# Machine-learning estimates for known or invented materials

compound, symmetry, case, theory, remark, result
Rb₅Zr₂F₁₃, "C2/m, No. 12", "(010) surface plane, from the bulk band edges", ML-HSE06 hybrid DFT, -, ionization energy 8.16 eV
TiNiP2, Pnma, -, ML-PBEsol+U, without LO-TO splitting, top zone-centre optical mode 415 1/cm
WOCl₄, "I4, No. 79", -, ML-r2SCAN and r2SCAN+rVV10, -, static dielectric constant 6.31
Ru(Nb) alloy at 500 K, -, -, ML-r2SCAN meta-GGA, -, free energy of grain boundary segregation -0.33 eV
In0.1875Al0.375Ga0.4375As/In0.5Ga0.5As on InP(001), -, -, ML-HSE06 + SOC, this method failed a lab check, valence band step from In₀.₅Ga₀.₅As to In₀.₁₈₇₅Al₀.₃₇₅Ga₀.₄₃₇₅As -0.10 eV
Ga(OH)F₂, "Pnma, No. 62", "F diffusing interstitially, ion charge: 2, path: the easiest", ML-r2SCAN on a learned potential's paths, -, migration energy 0.12 eV
Mo₂SiO₈, "C222₁, No. 20", -, ML-r2SCAN meta-GGA, -, modulus of elasticity in shear 48.2 GPa
NaGaGeO₄, "P2₁/m, No. 11", -, ML-r2SCAN meta-GGA, -, heat of formation -1.96 eV atom⁻¹
Cd2Si5Sb8, Cc, -, ML-r2SCAN meta-GGA, without LO-TO splitting, top zone-centre optical mode 376 1/cm
NiCu₂Zn₂, "Cmmm, No. 65", -, ML-r2SCAN meta-GGA, -, intrinsic resistivity at 300 K 4.8 uOhm cm
K3Cr2O8, C2, "neutral O vacancy, O-rich", ML-r2SCAN+U, -, energy of formation 0.45 eV
amorphous Co66B17Si7Ti10, -, -, ML-r2SCAN meta-GGA, a learned potential made the glass; the modulus is about 15% above a fully relaxed glass's, Young's modulus 181 GPa
KCoMn₂O₆, "P-31m, No. 162", (10-13) surface plane, ML-r2SCAN+U, -, ionization energy 5.04 eV
Mg (0001)–W₂B (101) interface, -, -, ML-r2SCAN+rVV10, this method failed a lab check, work of separation 2.88 J/m2
SrGeN₂, "P2₁/c, No. 14", N(Sr), ML-r2SCAN with HSE06 band edges, further charges may be stable, (1-/0) charge transition level above the VBM 1.35 eV
"β-Ga₁.₇₅In₀.₂₅O₃/β-Al₀.₂₅In₀.₂₅Ga₁.₅O₃ heterostructure, coherently strained to (−201)-oriented β-Al₀.₂₅Ga₁.₇₅O₃", -, -, an ML model of a dielectric-dependent hybrid + SOC, this method failed a lab check, valence band step from β-Al₀.₂₅In₀.₂₅Ga₁.₅O₃ to β-In₀.₂₅Ga₁.₇₅O₃ 0.01 eV
P-4m2 InGaAs₂ (001) [zincblende (100)] with a P-6m2 MoC (10-10) overlayer, -, -, ML-r2SCAN+rVV10 with HSE06 band edges, this method failed a lab check, Schottky barrier to the conduction band 0.17 eV
Dy₃Mg₃Bi₈Pt₃Au₃, "I-43d, No. 220", -, ML-r2SCAN meta-GGA, -, heat of formation -0.56 eV atom⁻¹
"PbGe₀.₇₅Ti₀.₂₅O₃/LaGa₀.₅Al₀.₅O₃ heterostructure, coherently strained to (001)-oriented SrTiO₃", -, -, an ML model of a dielectric-dependent hybrid + SOC, this method failed a lab check, valence band step from LaAl₀.₅Ga₀.₅O₃ to PbTi₀.₂₅Ge₀.₇₅O₃ 0.97 eV
amorphous SiO₂/HfO₂ stack with an oxide layer whose cations are 50% dysprosium and 50% tin, -, -, ML-r2SCAN meta-GGA, a learned potential made the glass; this method failed a lab check; the HfO2 is largely crystalline, gate threshold voltage shift -0.201 V
Ir2FeRuO6, P-1, (102) surface, ML-r2SCAN+U, -, surface energy per unit area 1.49 J/m2
R-3m KLaTe₂ (01-12) on a R-3m Bi₂Te₃ (0001) substrate, -, -, ML-r2SCAN+rVV10, this method failed a lab check, work of separation 0.26 J/m2
Pmn21 WTe2(001) on Fd-3m C(100), -, -, ML-r2SCAN+rVV10 with HSE06 band edges, this method failed a lab check, Schottky barrier to the conduction band 3.82 eV
amorphous Fe₅₂Ti₁₉C₁₀O₁₉ (ρ = 2.217 g/cm³), -, -, ML-r2SCAN+rVV10, a learned potential made the glass, Young's modulus 153 GPa
"Ga₀.₇₅In₀.₂₅P/Ga₀.₈₇₅In₀.₁₂₅P heterostructure, coherently strained to (001)-oriented AlAs₀.₄₃₇₅P₀.₅₆₂₅", -, -, ML-HSE06 + SOC, this method failed a lab check, conduction band step from In₀.₂₅Ga₀.₇₅P to In₀.₁₂₅Ga₀.₈₇₅P -0.08 eV
Mo₂Os₂N, "P-6m2, No. 187", -, ML-r2SCAN meta-GGA, -, heat of formation -0.19 eV atom⁻¹
crystalline Ta3YN4 on amorphous HfO2, -, -, ML-r2SCAN meta-GGA, a learned potential made the glass; this method failed a lab check, WF_eff 3.72 eV
La₃Ni₈Fe₁₉, "P6₃/mmc, No. 194", (21-30) surface plane, ML-r2SCAN meta-GGA, -, E_vac − E_F 3.54 eV
Ag (110)–1L-PtSe₂ interface, -, -, ML-r2SCAN+rVV10 with HSE06 band edges, this method failed a lab check, Schottky barrier to the conduction band 0.70 eV
Tm3InN, Pm-3m, "In and Tm on each other's sites, charge: 0", ML-r2SCAN meta-GGA, -, formation energy of a close antisite pair 5.27 eV
R3c LiTaO3(11-20) on F-43m InAs(110), -, -, ML-r2SCAN+rVV10 with HSE06 band edges, -, valence band step from InAs to LiTaO₃ -3.68 eV
MgSnN₂, "Fd-3m, No. 227", Nᵢ, ML-r2SCAN with HSE06 band edges, further charges may be stable, (1-/0) charge transition level above the VBM 2.30 eV